Estimated by a model fitted to DFT

o-HfO₂ in No. 29, Si-Br pair (Si_Hf–Br_O) / surrogate HSE06 (remark: shallow levels aren't counted) / transition level ε(3+/+) measured from the VBM: 0.8 eV